# Properties predicted by machine learning for known or invented materials

ML-r2SCAN+rVV10 run on Ho2CrO2S4 (Immm) finished: elastic constant C66 = 38.5 GPa